Rough figures, taken from calculations and perturbed at random

1. alpha-Al2O3 (No. 167), C_{Al}–Ge_{Al}: approximate HSE E_b for Fermi energy at the valence band edge (energy released on pairing) -0.38 eV
2. GaN, B_{Ga}–Sc_{Ga}: approximate HSE E_b for Fermi energy at the conduction band edge (energy released on pairing) 0.19 eV
3. 2H-MoS2 (P63/mmc), Re on Mo's site next to a vacancy of Mo: approximate HSE (remark: the donor level of Re_Mo is probably too deep) E_b for Fermi energy at the valence band edge (energy released on pairing) 0.41 eV
4. MgO, Ti_{Mg}–H_{i}: approximate HSE E_b for Ti_{Mg}^0 + H_{i}^1- ⇌ (Ti_{Mg}–H_{i})^1- (energy released on pairing) 1.31 eV
5. monoclinic HfO2 (No. 14), Mg_{Hf}–Sn_{Hf}: approximate HSE (remark: the host may rearrange around Mg_Hf–Sn_Hf(+1); a lower state of Mg_Hf–Sn_Hf(+1) may be missing; the host may rearrange around Mg_Hf(+1)) E_b for Mg_{Hf}^1+ + Sn_{Hf}^0 ⇌ (Mg_{Hf}–Sn_{Hf})^1+ (energy released on pairing) 0.62 eV
6. zincblende Si0.5Ge0.5, C_{Si}–V_{Si}, chemically ordered alloy: approximate HSE (remark: C_Si–v_Si can rearrange into a lower defect; C_Si(0) can rearrange into a lower defect) E_b for C_{Si}^0 + V_{Si}^1- ⇌ (C_{Si}–V_{Si})^1- (energy released on pairing) -0.11 eV
7. HfZrO4 (Pc), C on O's site next to Si on Hf's site, an ordered alloy: approximate HSE E_b for neutral pair from neutral constituents (energy released on pairing) 2.17 eV
8. beta-Ga2O3 (C2/m), Ca on Ga's site next to Zr on Ga's site: approximate HSE E_b for Fermi energy at mid-gap (energy released on pairing) 0.23 eV
9. rutile SnO2 (P42/mnm), Nb on Sn's site next to a vacancy of O: approximate HSE E_b for neutral pair from neutral constituents (energy released on pairing) -0.37 eV
10. monoclinic ZrO2 (No. 14), C_{O}–Mg_{Zr}: approximate HSE E_b for C_{O}^2+ + Mg_{Zr}^2- ⇌ (C_{O}–Mg_{Zr})^0 (energy released on pairing) 1.39 eV
11. 4H-SiC (No. 186), B_{Si}–Sc_{Si}: approximate HSE E_b for B_{Si}^1- + Sc_{Si}^1- ⇌ (B_{Si}–Sc_{Si})^2- (energy released on pairing) -0.1 eV
12. cubic Y2O3 (Ia-3), Ge on Y's site next to interstitial O: approximate HSE E_b for Ge_{Y}^1- + O_{i}^2- ⇌ (Ge_{Y}–O_{i})^3- (energy released on pairing) -0.03 eV